Estimates, from a fitted model

Columns: ML-estimated forbidden gap [eV]; ML-estimated formation enthalpy [eV/atom]; ML-estimated bulk modulus [gigapascals]
Te3Tl4Zn: 0.63, -0.33, 23.3
LiS2Tl: 2.16, -0.72, 36.7
AlTe0.92Se0.08: 2.02, -0.54, 31.3
Al5Ba4KTe12: 2.16, -1.21, 21.8
CsGeCl2.4F0.6: 4.01, -1.72, 10.3
La2Zn2.25Mg0.75O6: 4.15, -2.86, 134
InSe0.1S0.9: 1.78, -0.69, 39.5
As5O14Pr: 4.43, -1.78, 70
Ba0.98Sr0.02Ge3O4: 2.82, -1.88, 44.2
Ge0.7Sn0.3Se: 1.00, -0.34, 35.2
Cs0.1Rb1.9CdCl4: 4.90, -1.92, 18.0
BaIn2Te4: 1.52, -0.89, 21.6
Al0.05Ga0.95IBr6: 2.18, -0.57, 8.6
Ce2CoS5Sr: 1.21, -1.99, 65
Sc0.87Y0.13N: 1.28, -2.11, 211
In0.4Ga0.6PSe4 [I-4, no. 82]: 2.33, -0.39, 25.2
Cd8FGa5O15: 2.97, -1.75, 137
NCr(SeS3)3: 1.66, -0.05, 14.3
TiO1.4S0.6: 1.54, -2.71, 131
Fe2MoO6: 1.72, -1.78, 175
Ge0.03Te0.95Pb0.97S0.05: 0.33, -0.35, 41.0
EuLuO3: 3.81, -3.71, 154
O6PrTaZn2: 3.85, -2.81, 154
CuGeKSe3: 1.52, -0.66, 25.5
Sb2Se2.18S0.82: 1.25, -0.26, 28.9
AgSnGaS4 [Imma]: 1.76, -0.60, 59
Gd2O2.85Se0.15: 4.79, -3.78, 133
Na2NbAsO6: 3.78, -2.25, 57
BaCsSe3Sm: 2.83, -2.09, 30.8
Mn2H8Se3Br2O12: 3.50, -1.10, 30.5
Sm2MnV4Bi2O18: 1.92, -2.47, 100
BiDyO3: 2.89, -2.53, 86